compound; functional; remark; result
orthorhombic MgB₄ (101)/cubic antiperovskite K₃AuO (110) interface; ML-r2SCAN+rVV10 with HSE06 band edges; -; CBM of MgB₄ relative to K₃AuO 1.1 eV
tetragonal PtS (110)/rhombohedral AgInO₂ (011̄2) interface; ML-r2SCAN+rVV10 with HSE06 band edges; -; CBM of PtS relative to AgInO₂ 0.8 eV
tetragonal LaOCl (001)/cubic ScNiBi (100) interface; ML-r2SCAN+rVV10 with HSE06 band edges; -; CBM of LaOCl relative to ScNiBi 0.9 eV
I-42d CuAlSe2(101) on P21 HfZrO4(10-2) [ferroelectric hafnia (210)]; ML-r2SCAN+rVV10 with HSE06 band edges; -; CBM of CuAlSe₂ relative to HfZrO₄ -0.4 eV
hexagonal MoTe₂ (0001)/rhombohedral Bi₂Se₃ (0001) interface; ML-r2SCAN+rVV10 with HSE06 band edges; -; CBM of MoTe₂ relative to Bi₂Se₃ 1.5 eV
cubic ZrO₂ (111)/trigonal AgScSe₂ (101̄4) interface; ML-r2SCAN+rVV10 with HSE06 band edges; -; CBM of ZrO₂ relative to AgScSe₂ 0.5 eV
cubic BaSe (100)/monoclinic BiVO₄ (010) interface; ML-r2SCAN+rVV10 with HSE06 band edges; -; CBM of BaSe relative to BiVO₄ 1.4 eV
P-3m1 La2O3(0001) on R-3m GeSb2Te4(0001); ML-r2SCAN+rVV10 with HSE06 band edges; -; CBM of La₂O₃ relative to GeSb₂Te₄ 3.3 eV
cubic CdSe (100)/tetragonal Hg₂GeSe₄ (001) interface; ML-r2SCAN+rVV10 with HSE06 band edges; -; CBM of CdSe relative to Hg₂GeSe₄ 0.7 eV
rhombohedral CaCN₂ (011̄2)/rhombohedral NaErS₂ (101̄4) interface; ML-r2SCAN+rVV10 with HSE06 band edges; 4f levels left out; CBM of CaCN₂ relative to NaErS₂ 1.2 eV
Pnma BaCO3(101) on Fm-3m HfO2(110); ML-r2SCAN+rVV10 with HSE06 band edges; -; CBM of BaCO₃ relative to HfO₂ -0.1 eV
Fm-3m AgBr(100) on Pa-3 RuTe2(110), fit 2; ML-r2SCAN+rVV10 with HSE06 band edges; -; CBM of AgBr relative to RuTe₂ 1.0 eV